According to ML-r2SCAN meta-GGA, indium dissolved at low concentration in hexagonal zirconium (P63/mmc, hexagonal) has a solution energy relative to the elemental solute of -0.91 eV.
At the ML-r2SCAN meta-GGA level, a dilute Ge solute in Zn (Fm-3m) shows a solution energy relative to the elemental solute of 0.67 eV.